Every entry in this file is a machine-learned estimate of what the listed functional would return, not a calculated or measured result. Some random noise has been added.

For Br on Si's site next to Na on Si's site in diamond cubic Si (Fd-3m), the binding energy (positive = bound) for neutral defects expected from ML-predicted HSE06 is 3.6 eV.
For a system consisting of an extra Cl atom between lattice sites held at a cluster of two Si substituted next to a vacancy in Ge (remark: all defects neutral), the ML-predicted HSE06 interstitial-to-cluster binding energy is about 3.06 eV.
For a substitutional nitrogen impurity adjacent to a substitutional ruthenium impurity in α-Ge, ML-predicted HSE06 gives the binding energy Eb for neutral defects (positive if bound) as 1.45 eV.
With the ML-predicted HSE06 functional, the binding energy (positive if they attract) (between neutral defects) for a Ru_Si-Sr_Si pair in silicon works out to 2.11 eV.
ML-predicted HSE06 | interstitial Li adjacent to substitutional H on the Ge site in zinc blende GeSi (an ordered alloy) | pair binding energy for neutral pair from neutral constituents (positive means attraction) | 1.3 eV
Here the pairing energy (energy released on pairing) for neutral pair from neutral constituents for a zirconium interstitial defect adjacent to an aluminum interstitial defect in germanium is given by ML-predicted HSE06 as 1.3 eV.
Checked the ML-predicted HSE06 binding energy of the complex (neutral defects, positive if bound) for Zr on Si's site next to interstitial C in diamond cubic Si (Fd-3m) and got 2.3 eV.
The ML-predicted HSE06 number for the incremental interstitial binding energy of the H_i defect bound to the AsV complex in germanium (remark: all defects neutral) is about 2.2 eV.
As for a nearest-neighbor Mn_i–Cd_Si pair in Si-I, the binding energy (positive if they attract) (between neutral defects) with ML-predicted HSE06 comes out at about 1.8 eV.
Applied to a Ni(Si)-Mg(Si) pair in zinc-blende SiGe (ordered alloy structure), ML-predicted HSE06 gives the association energy (neutral pair from neutral constituents, energy released on pairing) as about -0.3 eV.
If ML-predicted HSE06 is used for the tungsten interstitial neighboring the nitrogen interstitial in diamond-cubic germanium (Fd-3m), the resulting association energy (neutral pair from neutral constituents, energy cost of separating the pair) is 2.5 eV.
For a pair made of beryllium substituting for silicon and beryllium substituting for germanium in zinc blende Si₀.₅Ge₀.₅ (an ordered alloy), we find the ML-predicted HSE06 binding energy Eb (isolated defects minus complex) for neutral pair from neutral constituents to be about 0.5 eV.
For reference, the ML-predicted HSE06 association energy (neutral defects, > 0 is attractive) for the complex formed by a silicon vacancy defect and a tin atom occupying a silicon lattice site (VSi–SnSi) in zinc-blende SiGe (ordered alloy structure) is 0.3 eV.
If ML-predicted HSE06 is used for the Co interstitial next to the W interstitial in zincblende SiGe (F-43m, cubic, alloy in an ordered configuration), the resulting binding energy Eb (positive if bound) for neutral pair from neutral constituents is 0.8 eV.
